Values estimated by a neural network for materials that may not exist (not first-principles results):

With ML-r²SCAN+rVV10 shifted to the HSE06 gap, we obtain for K2RbCe3Mn3Te9 (space group Cmcm) an α at 589 nm (direct transitions only) of 0 per μm.